ML-r2SCAN gives the (101) surface of Nd2La2Pd4B in P4/mmm an E_surf of 0.96 J m⁻².
ML-r2SCAN predicts that V3Pd4Zn (11-20) in R-3m has a ΔE_ads(CO) at the r²SCAN level of -2.00 eV.
ML-r2SCAN predicts that glassy silicon aluminum yttrium oxynitride (Si0.72Al0.15Y0.13O1.62N0.16) (remark: a learned potential made the glass) has a form. energy of -2.85 eV per atom.
ML-r2SCAN+U predicts that Cu2Pd3O5 in Cccm has a G of 38.0 GPa.